Properties predicted by machine learning for materials that may not exist.

ML-r2SCAN+rVV10 with HSE06 band edges run on Pm-3m TbHg(100) on Ia-3 Dy2O3(110) (remark: this method failed a lab check; 4f levels left out) finished: electron barrier = 0.69 eV
ML-r2SCAN+rVV10 with HSE06 band edges run on Fd-3m LiGa(111) contact to R-3c Al2O3(01-12), coincidence cell 2 (remark: this method failed a lab check) finished: electron barrier = 3.32 eV
ML-r2SCAN+rVV10 with HSE06 band edges run on I4/mmm VNi3(001) on F-43m ErAuSn(110) (remark: this method failed a lab check; 4f levels left out) finished: electron barrier = 0.15 eV
ML-r2SCAN+rVV10 with HSE06 band edges run on Pm-3m LaMg(100) contact to Fm-3m GeTe(100) (remark: this method failed a lab check) finished: electron barrier = 0.27 eV
ML-r2SCAN+rVV10 with HSE06 band edges run on P4_2/mnm RuO2(101) contact to Pm-3m CsAu(110) (remark: this method failed a lab check) finished: electron barrier = 0.35 eV
ML-r2SCAN+rVV10 with HSE06 band edges run on I4/mcm W2B(001) on P4/nmm Bi2OS2(001) (remark: this method failed a lab check) finished: electron barrier = -0.43 eV
ML-r2SCAN+rVV10 with HSE06 band edges run on Pnma HfSi(110) on Fm-3m K2Te(111) (remark: this method failed a lab check) finished: electron barrier = 0.64 eV
ML-r2SCAN+rVV10 with HSE06 band edges run on Fm-3m Au(111) contact to R-3 CaPtF6(01-12) (remark: this method failed a lab check) finished: electron barrier = 0.93 eV
ML-r2SCAN+rVV10 with HSE06 band edges run on Pnma IrSi(011) contact to F-43m ZnTe(110) (remark: this method failed a lab check) finished: electron barrier = 1.28 eV
ML-r2SCAN+rVV10 with HSE06 band edges run on P63/mmc WB2(10-12) on Pbam PbZrO3(100) (remark: this method failed a lab check) finished: electron barrier = 2.01 eV
ML-r2SCAN+rVV10 with HSE06 band edges run on I4_1/amd YSi2(001) contact to P4/nmm LaOCl(001) (remark: this method failed a lab check) finished: electron barrier = 1.91 eV
ML-r2SCAN+rVV10 with HSE06 band edges run on I4/mmm In(101) contact to Fm-3m K2Pt(111) (remark: this method failed a lab check) finished: electron barrier = 0.28 eV
ML-r2SCAN+rVV10 with HSE06 band edges run on Pm-3n V3Si(111) on R-3m Ba3P2O8(0001) (remark: this method failed a lab check) finished: electron barrier = 2.09 eV
ML-r2SCAN+rVV10 with HSE06 band edges run on P6_3/mmc Ti3AlC2(0001) contact to Ia-3 Y2O3(110) (remark: this method failed a lab check) finished: electron barrier = 0.92 eV
ML-r2SCAN+rVV10 with HSE06 band edges run on I4/mcm Cr5B3(112) on F-43m ZnS(110) (remark: this method failed a lab check) finished: electron barrier = 1.15 eV
ML-r2SCAN+rVV10 with HSE06 band edges run on Pbcn V2C(010) contact to Pnma SrSnO3(101), coincidence cell 2 (remark: this method failed a lab check) finished: electron barrier = -0.20 eV
ML-r2SCAN+rVV10 with HSE06 band edges run on P6_3/mmc Mg(10-10) contact to I-42d MgGeAs2(110) (remark: this method failed a lab check) finished: electron barrier = 0.60 eV
ML-r2SCAN+rVV10 with HSE06 band edges run on P63/mmc Ti3Al(10-10) on Pbcn CaB2O4(001) (remark: this method failed a lab check) finished: electron barrier = 2.12 eV
ML-r2SCAN+rVV10 with HSE06 band edges run on P4_2/mnm RuO2(110) contact to I4/mmm La2O2Te(103) (remark: this method failed a lab check) finished: electron barrier = 2.43 eV
ML-r2SCAN+rVV10 with HSE06 band edges run on Cmcm FeAl6(100) on F-43m BP(110), fit 2 (remark: this method failed a lab check) finished: electron barrier = 1.30 eV
ML-r2SCAN+rVV10 with HSE06 band edges run on I4/mmm MoSi2(001) on F-43m ZnS(110) (remark: this method failed a lab check) finished: electron barrier = 1.39 eV
ML-r2SCAN+rVV10 with HSE06 band edges run on Im-3m Nb(110) contact to P4_2/mnm ZnSb2O6(100) (remark: this method failed a lab check) finished: electron barrier = -0.62 eV
ML-r2SCAN+rVV10 with HSE06 band edges run on Im-3m K(110) on R-3m Bi2GeTe4(0001) (remark: this method failed a lab check) finished: electron barrier = -0.69 eV
ML-r2SCAN+rVV10 with HSE06 band edges run on Pm-3m ScAl3(100) contact to Ia-3 Gd2O3(110) (remark: this method failed a lab check; 4f levels left out) finished: electron barrier = 1.14 eV